Within ML-r2SCAN+U and HSE06, triclinic Mn₂PSbO₆ in P-1 is found to have an ε_ionic of 8.0.